Surrogate-model predictions

diamond-cubic germanium (No. 227), interstitial vanadium atom neighboring an interstitial Li atom by ML-estimated HSE06 => binding energy (neutral defects, positive if bound) 0.51 eV
MgO (Fm-3m), interstitial F next to a Li_i interstitial by surrogate HSE06 => binding energy (attraction positive) for F_i(-1) + Li_i(+1) → F_i–Li_i(0) 0.75 eV
2H-WS2 (P63/mmc), nearest-neighbour pair of a single Zn atom replacing W and C on the S sublattice by ML-predicted HSE06 => binding energy for E_F pinned at the valence band's top 0.84 eV
monoclinic HfO2, As_O-O_i pair by estimated HSE06 => binding energy (positive if they attract) (between neutral defects) 2.71 eV